Surrogate-model predictions

According to ML-estimated HSE06, In on Hf's site next to Sc on Hf's site in HfO2 in Pca21 has a binding energy of the complex for Fermi energy at mid-gap (isolated defects minus complex) of -0.14 eV.